Approximate values from a learned model for known or invented materials (not simulated directly).

Calculations on AlMo2B3O9 in P-3c1, trigonal with ML-r²SCAN+U yield a formation energy of -2.55 eV per atom.